Estimated by a model fitted to DFT

We ran ML-HSE06 on the nearest-neighbour pair of As on the Ga sublattice and an extra Fe atom between lattice sites in beta-Ga2O3 and found that its binding energy at E_F = the conduction band's bottom is 0.32 eV. When substitutional Ni on the Hf site next to substitutional Br on the O site in polar orthorhombic HfO2 [Pca21] is calculated with ML-predicted HSE06, the complex binding energy, Br_O(+1) + Ni_Hf(0) → Br_O–Ni_Hf(+1) is 1.43 eV.